Rough figures, taken from calculations and perturbed at random.

The E_bind (La_Zr′ + Y_Zr′ -> (La_Zr-Y_Zr)′′, energy cost of separating the pair) for the La_Zr-Y_Zr complex in m-zirconium oxide, according to approximate HSE06, is -0.4 eV.
Question: For the Cl_O-Ge_Zr complex in baddeleyite (zirconium oxide), what is the metastable (+/0) thermodynamic transition level above the valence band edge in approximate HSE06? Answer: about 4.1 eV.
[approximate r²SCAN+rVV10 with HSE06 band edges] The conduction-band offset (film minus the substrate) for Sb2S3 (100) on top of CaWO4 (001) is about -0.6 eV.
Here the E_bind (C_O^• + Li_Ga′′ -> (C_O-Li_Ga)′, energy cost of separating the pair) for the C_O-Li_Ga complex in β-gallia (remark: C_O–Li_Ga(-1) has rearranged away from the named sites) is given by approximate PBE0 as about 1.62 eV.
Our approximate PBE0 estimate of the (0/−) thermodynamic transition level above the valence band edge for the C_B-Si_B complex in h-boron nitride is about 4.81 eV.
With approximate r²SCAN (VASP, unrelaxed, k points: 4), the change in electron Schottky barrier height for Ga for Ge in plane 4 (site 4, with 2 Ge and 2 Si as neighbours) at a contact of amorphous Ti0.50(Si,Ge)0.50 on Si0.5Ge0.5, sample 1 is about 0.81 eV.
Within approximate r²SCAN, the lowest calculated energy vs. the NN pair (charge +2, separation 2.95 Å) for Ge on C's site next to O on C's site in C (Fd-3m) comes to about 1.64 eV.
Applied to a Σ13(510) GB in Cu containing an interstitial S impurity in cavity 1, approximate r²SCAN gives the segregation energy per defect as about -0.45 eV.
System: PbFI on BiClTe; functional: approximate r²SCAN+rVV10 with HSE06 band edges; conduction-band offset (top layer minus the bottom layer): 0.54 eV.
In approximate r²SCAN+rVV10 with HSE06 band edges, the conduction-band offset (top layer minus the bottom layer) associated with Mo0.75W0.25S2/PtSeTe bilayer is -0.4 eV.
Approximate HSE06 puts the metastable (2+/+) thermodynamic transition level below the conduction band edge for a Va_O center in low quartz (silicon dioxide) at 4.84 eV.
For the BiSc0.5Lu0.5O3/PbTiO3 interface, (001) orientation, at the in-plane lattice constant of PrScO3 (remark: this method failed a lab check: barrier for electrons), approximate dielectric-dependent hybrid + spin-orbit coupling gives the conduction-band offset (second layer minus the first layer) as about -1.0 eV.
Using approximate HSE06, we find that the ΔE (substituting for Ga in In0.5Ga0.5P atomic layer 2, relative to the main interface site) for Mg in place of Al, Ga or In at the interface of In0.5Al0.5P on In0.5Ga0.5P(001) (1.55×10¹⁴ per cm²) is about 0.0 eV.
Our approximate HSE06 + spin-orbit coupling estimate of the conduction-band offset (second layer minus the first layer) for the In0.3125Al0.25Ga0.4375As/InP interface, (110) orientation, at the in-plane lattice constant of InP is about 0.1 eV.
The approximate r²SCAN (Ansatz, on VASP's structure, k points: 4, spin orbit: False) functional places the E_seg (bulk → site) for In for Si in plane 2 (site 2, with 4 Si as neighbours) at a contact of amorphous Ti0.33Si0.67 on Si, sample 4 at about -0.75 eV.
